Compound & Symmetry & System & Functional & Remark & (0/−1) defect level above the top of the valence band [eV] \\
\hline
monoclinic Bi2Ge4Te5Se2 & Cm & Bi_{Se} center & ML-r2SCAN+rVV10 with HSE06 band edges & further charges may be stable & 0.00 \\
Sr(OH)Br & Pnma & Se on O's site & ML-r2SCAN with HSE06 band edges & further charges may be stable & 5.15 \\
rhombohedral YMg3Bi3 & R-3 & Li_{Mg} center & ML-DD-RSH-CAM & further charges may be stable & 0.00 \\
monoclinic CdC4B2H4Au2 & C2/m & V_{C} center & ML-r2SCAN+rVV10 with HSE06 band edges & further charges may be stable & 1.15 \\
LaSc3Te6 & P21/m & Sc on La's site & ML-DD-RSH-CAM & further charges may be stable & 0.80 \\
tetragonal Mg2SiB4C4 & P42/n & Zr_{B} center & ML-r2SCAN with HSE06 band edges & further charges may be stable & 1.55 \\
Ba2LaBiO6 & C2/m & B on O's site & ML-DD-RSH-CAM & further charges may be stable & 3.74 \\
monoclinic Cu2HfTe2Se & C2/m & Al_{Hf} center & ML-r2SCAN with HSE06 band edges & further charges may be stable & 0.01 \\
GeS2 & Pbam & C on S's site & ML-r2SCAN+rVV10 with HSE06 band edges & further charges may be stable & 1.78 \\
Ca3(BO3)2 & R-3c & Co on Ca's site & ML-HSE06 & further charges may be stable & 4.52 \\
orthorhombic Ba2Y(CO3)2F3 & Pbcn & Zr_{Y} center & ML-r2SCAN with HSE06 band edges & further charges may be stable & 6.27 \\
hexagonal InZr3N5 & P63/mmc & Rh_{Zr} center & ML-r2SCAN with HSE06 band edges & further charges may be stable & 0.98 \\
orthorhombic Ag2SnTeSe2 & Cmc21 & Al_{Sn} center & ML-DD-RSH-CAM & further charges may be stable & 0.06 \\
rhombohedral Cd4ZnSe5 & R3m & Se_{Zn} center & ML-r2SCAN with HSE06 band edges & further charges may be stable & 1.52 \\
CsCdP3O9 & Pnma & C on O's site & ML-r2SCAN with HSE06 band edges & further charges may be stable & 3.07 \\
monoclinic ZnAs2 & - & O_{As} center & ML-DD-RSH-CAM & further charges may be stable & 0.40 \\
rhombohedral AgPbZrVO6 & R3m & v_{O} center & ML-DD-RSH-CAM & further charges may be stable & 2.87 \\
GaAlAs2 & P-4m2 & Mg on Ga's site & ML-HSE06 & further charges may be stable & 0.02 \\
tetragonal SrCaSe2 & P4/nmm & Cu_{Sr} center & ML-r2SCAN+rVV10 with HSE06 band edges & further charges may be stable & 1.04 \\
rhombohedral TeO3 & R-3c & N_{O} center & ML-r2SCAN with HSE06 band edges & further charges may be stable & 2.59 \\
monoclinic SrO2 & C2/c & H_{i} center & ML-HSE06 & further charges may be stable & 1.36 \\
trigonal CsScW2O8 & P-3m1 & Zr_{Sc} center & ML-HSE06 & further charges may be stable & 5.67 \\
orthorhombic Sr5La7Ge8P23 & Pbcm & Se_{P} center & ML-r2SCAN with HSE06 band edges & further charges may be stable & 0.71 \\
monoclinic Ag2Al2Se3S & C2 & V_{Se} center & ML-HSE06 & further charges may be stable & 2.10 \\
cubic GeSi & F-43m & Al_{Si} center & ML-r2SCAN with HSE06 band edges & further charges may be stable & 0.03 \\
rhombohedral ZnSnO3 & R-3 & Ni_{Sn} center & ML-HSE06 & further charges may be stable & 1.97 \\
monoclinic ZnBe2Se3 & Cc & Li_{Zn} center & ML-r2SCAN with HSE06 band edges & further charges may be stable & 0.21 \\
monoclinic Al2Se3 & Cc & C_{Se} center & ML-r2SCAN with HSE06 band edges & further charges may be stable & 0.74 \\
Zr2SeS3 & C2/m & Ni on Zr's site & ML-r2SCAN+rVV10 with HSE06 band edges & further charges may be stable & 0.59 \\
trigonal KCuHgSiTe4 & P31 & K_{Cu} center & ML-r2SCAN with HSE06 band edges & further charges may be stable & 1.32 \\
monoclinic Sr2TaN3 & C2/c & Nb_{Ta} center & ML-HSE06 & further charges may be stable & 3.41 \\
cubic Ag3NbS4 & P-43m & Nb_{Ag} center & ML-HSE06 & further charges may be stable & 2.32 \\